Estimates from a network trained on simulations for possibly hypothetical materials:

[ML-DFT-r2SCAN] HgI2 (space group Pbcn): mean atomic volume = 41 A^3/atom
[ML-r2SCAN+rVV10] Ag(001) coating on anti-CdI2-structured Ta2C(01−11): interfacial separation = 2.2 Å
[ML-r2SCAN+rVV10] C7H7BrSe (space group Pna21): mass density = 2.1 g/cm³
[ML-DFT-r2SCAN] LaTb2S4 (space group Pnma) (remark: probably metallic, and in good metals electrons carry most of the heat): theoretical minimum κL = 0.67 W m⁻¹ K⁻¹